A fitted model's guesses for possibly hypothetical materials (not calculations).

ML-r2SCAN with hybrid band edges gives an amorphous Ga0.8Ti0.2O1.16N0.29/1L MoSe2 gate stack (remark: a learned potential made the glass; this method failed a lab check) a conduction band offset (Ga0.8Ti0.2O1.16N0.29 minus MoSe2) of 0.35 eV.

ML-r2SCAN with hybrid band edges predicts that an amorphous B0.8Nd0.2Te1.5/1L WS2 gate stack (remark: a learned potential made the glass; this method failed a lab check; 4f levels left out) has a conduction band offset (B0.8Nd0.2Te1.5 minus WS2) of 1.22 eV.

ML-r2SCAN with hybrid band edges predicts that amorphous Ti0.8La0.2O1.9 on GaN (remark: a learned potential made the glass; this method failed a lab check) has a conduction band offset (Ti0.8La0.2O1.9 minus GaN) of 0.83 eV.

ML-r2SCAN with hybrid band edges predicts that an amorphous Lu2O3/Si gate stack (remark: a learned potential made the glass; this method failed a lab check) has a conduction band offset (Lu2O3 minus Si) of 1.61 eV.

ML-r2SCAN with hybrid band edges gives amorphous SiSnO4 on GaN (remark: a learned potential made the glass; this method failed a lab check) a conduction band offset (SiSnO4 minus GaN) of 0.31 eV.

ML-r2SCAN with hybrid band edges predicts that an amorphous Ba0.7La0.3O1.5/4H-SiC gate stack (remark: a learned potential made the glass; this method failed a lab check) has a conduction band offset (Ba0.7La0.3O1.5 minus 4H-SiC) of -0.29 eV.

ML-r2SCAN with hybrid band edges gives an amorphous B0.6Si0.4O1.7/InP gate stack (remark: a learned potential made the glass; this method failed a lab check) a conduction band offset (B0.6Si0.4O1.7 minus InP) of 4.89 eV.

ML-r2SCAN with hybrid band edges gives an amorphous Ta0.7La0.3O2.2/SiGe gate stack (remark: a learned potential made the glass; this method failed a lab check) a conduction band offset (Ta0.7La0.3O2.2 minus SiGe) of 1.48 eV.

ML-r2SCAN with hybrid band edges predicts that an amorphous Si0.7Nb0.3O2.15/4H-SiC gate stack (remark: a learned potential made the glass; this method failed a lab check) has a conduction band offset (Si0.7Nb0.3O2.15 minus 4H-SiC) of 1.00 eV.

ML-r2SCAN with hybrid band edges gives an amorphous HfO2/1L WSe2 gate stack (remark: a learned potential made the glass; this method failed a lab check) a conduction band offset (HfO2 minus WSe2) of 1.53 eV.

ML-r2SCAN with hybrid band edges predicts that an amorphous MgSrO2/InGaAs2 gate stack (remark: a learned potential made the glass; this method failed a lab check) has a conduction band offset (MgSrO2 minus InGaAs2) of 2.21 eV.

ML-r2SCAN with hybrid band edges gives amorphous Si0.8Ta0.2O1.53N0.38 on GaN (remark: a learned potential made the glass; this method failed a lab check) a conduction band offset (Si0.8Ta0.2O1.53N0.38 minus GaN) of 2.41 eV.

ML-r2SCAN with hybrid band edges gives amorphous Ta0.9Al0.1O2.4 on GaN (remark: a learned potential made the glass; this method failed a lab check) a conduction band offset (Ta0.9Al0.1O2.4 minus GaN) of 1.33 eV.

ML-r2SCAN with hybrid band edges predicts that amorphous Si0.7Sc0.3O1.85 on GaSb (remark: a learned potential made the glass; this method failed a lab check) has a conduction band offset (Si0.7Sc0.3O1.85 minus GaSb) of 3.39 eV.

ML-r2SCAN with hybrid band edges gives an amorphous BeSrO2/4H-SiC gate stack (remark: a learned potential made the glass; this method failed a lab check) a conduction band offset (BeSrO2 minus 4H-SiC) of 0.27 eV.

ML-r2SCAN with hybrid band edges predicts that an amorphous Al0.9Mg0.1O1.45/GaAs gate stack (remark: a learned potential made the glass; this method failed a lab check) has a conduction band offset (Al0.9Mg0.1O1.45 minus GaAs) of 2.17 eV.

ML-r2SCAN with hybrid band edges predicts that an amorphous Hf0.8La0.2O1.38N0.35/GaN gate stack (remark: a learned potential made the glass; this method failed a lab check) has a conduction band offset (Hf0.8La0.2O1.38N0.35 minus GaN) of 1.41 eV.

ML-r2SCAN with hybrid band edges gives an amorphous Al0.8Ti0.2O1.6/4H-SiC gate stack (remark: a learned potential made the glass; this method failed a lab check) a conduction band offset (Al0.8Ti0.2O1.6 minus 4H-SiC) of 0.50 eV.

ML-r2SCAN with hybrid band edges gives amorphous GaHoO3 on 4H-SiC (remark: a learned potential made the glass; this method failed a lab check; 4f levels left out) a conduction band offset (GaHoO3 minus 4H-SiC) of -0.28 eV.

ML-r2SCAN with hybrid band edges gives amorphous Ge0.9Ba0.1O1.9 on GaN (remark: a learned potential made the glass; this method failed a lab check) a conduction band offset (Ge0.9Ba0.1O1.9 minus GaN) of 1.00 eV.

ML-r2SCAN with hybrid band edges predicts that an amorphous BeTiO3/Si gate stack (remark: a learned potential made the glass; this method failed a lab check) has a conduction band offset (BeTiO3 minus Si) of 0.40 eV.

ML-r2SCAN with hybrid band edges predicts that an amorphous AlTaO4/1L MoSe2 gate stack (remark: a learned potential made the glass; this method failed a lab check) has a conduction band offset (AlTaO4 minus MoSe2) of 1.14 eV.

ML-r2SCAN with hybrid band edges predicts that an amorphous Hf0.7Lu0.3O1.85/4H-SiC gate stack (remark: a learned potential made the glass; this method failed a lab check) has a conduction band offset (Hf0.7Lu0.3O1.85 minus 4H-SiC) of 0.72 eV.

ML-r2SCAN with hybrid band edges predicts that amorphous Ti0.8Ta0.2O2.1 on 4H-SiC (remark: a learned potential made the glass; this method failed a lab check) has a conduction band offset (Ti0.8Ta0.2O2.1 minus 4H-SiC) of -0.26 eV.

ML-r2SCAN with hybrid band edges predicts that an amorphous Ca0.5Hf0.5O0.91N0.39/GaN gate stack (remark: a learned potential made the glass; this method failed a lab check) has a conduction band offset (Ca0.5Hf0.5O0.91N0.39 minus GaN) of 1.24 eV.

ML-r2SCAN with hybrid band edges predicts that amorphous BTmO3 on 4H-SiC (remark: a learned potential made the glass; this method failed a lab check; 4f levels left out) has a conduction band offset (BTmO3 minus 4H-SiC) of 1.42 eV.

ML-r2SCAN with hybrid band edges predicts that an amorphous Y0.7Si0.3O0.37N0.86/GaN gate stack (remark: a learned potential made the glass; this method failed a lab check) has a conduction band offset (Y0.7Si0.3O0.37N0.86 minus GaN) of 0.98 eV.

ML-r2SCAN with hybrid band edges predicts that an amorphous Zn0.9Si0.1O1.1/1L WSe2 gate stack (remark: a learned potential made the glass; this method failed a lab check) has a conduction band offset (Zn0.9Si0.1O1.1 minus WSe2) of 0.00 eV.

ML-r2SCAN with hybrid band edges gives an amorphous AlInO3/4H-SiC gate stack (remark: a learned potential made the glass; this method failed a lab check) a conduction band offset (AlInO3 minus 4H-SiC) of -1.37 eV.

ML-r2SCAN with hybrid band edges predicts that an amorphous Ga0.5Mg0.5O1.29N0.14/3C-SiC gate stack (remark: a learned potential made the glass; this method failed a lab check) has a conduction band offset (Ga0.5Mg0.5O1.29N0.14 minus 3C-SiC) of 1.18 eV.

ML-r2SCAN with hybrid band edges gives an amorphous Pr2Ge2O7/4H-SiC gate stack (remark: a learned potential made the glass; this method failed a lab check; 4f levels left out) a conduction band offset (Pr2Ge2O7 minus 4H-SiC) of 0.32 eV.

ML-r2SCAN with hybrid band edges predicts that an amorphous Hf0.9Y0.1O1.95/GaAs gate stack (remark: a learned potential made the glass; this method failed a lab check) has a conduction band offset (Hf0.9Y0.1O1.95 minus GaAs) of 2.07 eV.